# Learned estimates of DFT results for known or invented materials (not first-principles results)

| crystal | symmetry | theory | average electron effective mass [m_e] |
|---|---|---|---|
| CaY2SnO6 | R-3 | ML-r2SCAN | 0.51 |
| BaBeTe2 | I-42d | ML-r2SCAN | 0.47 |
| C6Na6N2O5 | P-1 | ML-r2SCAN+rVV10 | 5.6 |
| NaCuZrS3 | Cmcm | ML-r2SCAN+rVV10 | 0.87 |
| BaMn2Sb2 | R3m | ML-r2SCAN+rVV10 | 0.65 |
| KSc2InS4 | P2/m | ML-r2SCAN+rVV10, without spin-orbit coupling, over all directions | 0.89 |
| Rb2GaSb2 | Pnma | ML-r2SCAN+rVV10 | 0.85 |
| C16H26NiO2S4 | P-1 | ML-r2SCAN+rVV10 | 9.4 |
| (NH4)2Mo4O13 | R3m | ML-r2SCAN+rVV10 | 6.5 |
| CsNaLiPS4 | I-4 | ML-r2SCAN | 0.84 |
| RhF5 | C2/c | ML-r2SCAN | 20.3 |
| KAlTe2 | Fdd2 | ML-r2SCAN+rVV10 | 0.60 |
| BaIn4Sn2Ge2O14 | R3 | ML-r2SCAN | 0.48 |
| C8H8Tl2N6O7Te | Cc | ML-r2SCAN+rVV10 | 5.5 |
| CaFe8In4V2O24 | P-3m1 | ML-r2SCAN | 4.8 |
| Y4Dy2S9 | P-3c1 | ML-r2SCAN+rVV10 | 1.36 |
| Li5PS4Cl2 | Cm | ML-r2SCAN+rVV10 | 0.97 |
| Mg2CaV2S8 | R-3m | ML-r2SCAN | 2.25 |
| Ca2ScNbN4 | P2/m | ML-r2SCAN | 0.32 |
| C14H14O3S | P-1 | ML-r2SCAN+rVV10 | 7.3 |
| Sc6WO12 | R-3 | ML-r2SCAN | 6.7 |
| Ba6Sn2Ge6As2Se5 | P-1 | ML-r2SCAN | 0.57 |
| NaSbTe2 | P1 | ML-r2SCAN+rVV10 | 0.31 |
| C3H13Cl2N3OPt | P-1 | ML-r2SCAN+rVV10 | 3.0 |